Estimates for ideal, clean interfaces

We ran ML-estimated r2SCAN+rVV10 on Fm-3m ScAs(100) grown on Pm-3m Ti3InN(100) and found that its work of separation per unit area is 2.1 J/m².